Machine-learning estimates, not calculations

When LaCuOS(001) on an AgCl(100) substrate is calculated with surrogate r2SCAN+rVV10, the separation work is 1.2 J/m^2.
We ran surrogate r2SCAN+rVV10 on cubic GeTe(110) on a ZnAl2Te4(100) substrate and found that its separation work is 0.26 J/m^2.
We ran surrogate r2SCAN+rVV10 on Sc(0001) on TiSi2(111) (C54 structure) (remark: this method has passed no lab check, and failed one on pairs that react) and found that its ideal work of separation (W_sep) is 3.33 J/m^2.
We ran surrogate r2SCAN+rVV10 on LaMg(111) on a BaMoO3(111) substrate and found that its separation work is 3.08 J/m^2.